Crystal	Space group	System	Functional	Remark	Result
Bi	R$\bar{3}$m	single indium impurity atom	ML-r2SCAN+rVV10	-	E$_{sol}$ relative to the pure solute element 0.29 eV
amorphous Cu-C-H (31 at.% C and 10 at.% H, balance Cu, 2.397 g/cm3)	-	-	ML-r2SCAN+rVV10	a learned potential made the glass	modulus of elasticity 147 GPa
CaPtIn$_2$	Cmcm	-	ML-r2SCAN meta-GGA	-	bulk modulus K 73 GPa
Ra$_3$Sn$_2$Te$_6$	R$\bar{3}$c	(01$\bar{1}$2) facet	ML-r2SCAN meta-GGA	-	ionisation energy 4.52 eV
Cu$_3$VSeS$_3$	P$\bar{3}$m1	-	ML-r2SCAN+rVV10	-	bulk modulus K 42.1 GPa
Sr2MgHgO2Se2	R3	neutral Mg vacancy, Mg-rich	ML-r2SCAN meta-GGA	-	defect formation energy 6.31 eV
monolayer GaS on NiSi2(110)	-	-	ML-r2SCAN+rVV10	-	unrelaxed W$_{sep}$ 0.31 J/m^2
aluminum(100)/Ti$_2$AlN(0001)	-	-	ML-r2SCAN+rVV10	this method failed a lab check	work of separation per unit area 4.15 J/m^2
La$_{0.5}$Bi$_{0.5}$Sc$_{0.75}$In$_{0.25}$O$_3$/KTa$_{0.5}$Nb$_{0.5}$O$_3$ heterojunction, coherently strained to (001)-oriented SrTiO$_3$	-	-	an ML model of a dielectric-dependent hybrid+SOC	this method failed a lab check	valence band discontinuity ΔE$_v$ (positive if higher in La$_{0.5}$Bi$_{0.5}$Sc$_{0.75}$In$_{0.25}$O$_3$) 1.09 eV
SrSn$_2$P$_2$	P6$_3$/mmc	point defect Ge$_\text{P}$	ML-HSE06 hybrid DFT	further charges may be stable	(0/1-) thermodynamic transition level above the valence band edge 0.01 eV
Y$_2$Cr$_2$Si$_2$C	C2/m	-	ML-r2SCAN meta-GGA	-	bare plasma frequency ω$_{pl}$ 1.84 eV
CaAgSbOs$_2$O$_9$	P$\bar{1}$	(012) facet, from the bulk band edges	ML-HSE06 hybrid DFT	-	ionisation energy 6.80 eV
BL WSSe	-	-	ML-r2SCAN+rVV10	this method failed a lab check	separation energy per unit area 0.353 J/m^2
Ba$_2$Sc$_2$Zn$_3$	C2/m	-	ML-r2SCAN meta-GGA	-	formation energy per atom -0.14 eV per atom
amorphous AlBON (27.2 at.% Al, 16 at.% B, 40.9 at.% O and 15.9 at.% N)	-	-	ML-r2SCAN with HSE06's shift	a learned potential made the glass; this method failed a lab check	estimated Tauc bandgap E$_g$ 5.30 eV
amorphous La40Ta32Al28 oxide	-	-	ML-r2SCAN+rVV10	a learned potential made the glass	modulus of elasticity 94 GPa
Mg4ReSn2Ru	P-1	-	ML-r2SCAN meta-GGA	-	formation energy per atom -0.02 eV per atom
LaZn$_5$ deposited on germanium(110)	-	-	ML-r2SCAN with HSE06 band edges	this method failed a lab check	electron barrier height 0.51 eV
Y$_{0.6}$Nb$_{0.4}$O$_{1.16}$N$_{0.5}$/SiGe stack	-	-	ML-r2SCAN with hybrid band edges	a learned potential made the glass; this method failed a lab check	conduction band discontinuity ΔE$_c$ (positive if higher in Y$_{0.6}$Nb$_{0.4}$O$_{1.16}$N$_{0.5}$) 0.94 eV
BaTc2TaSeS3	P1	-	ML-r2SCAN meta-GGA	without LO-TO splitting	ω$_{max}$(Γ) 417 1/cm
P$_2$S$_3$	Ia$\bar{3}$	-	ML-r2SCAN+rVV10, without spin-orbit coupling, averaged at 300 K, over all directions	-	average effective mass of holes 3.16 m_0
Ca$_3$BN$_3$(110) deposited on tungsten diselenide (0001)	-	-	ML-r2SCAN+rVV10 with HSE06 band edges	-	valence band discontinuity ΔE$_v$ (positive if higher in Ca$_3$BN$_3$) 0.97 eV
Sr2MgPtO4	Pmma	-	ML-r2SCAN meta-GGA	-	CBM effective mass 0.68 m_0
KPdCl$_3$	C2/m	-	ML-r2SCAN+rVV10	-	effective mass of a hole (m*$_h$) 5.7 m_0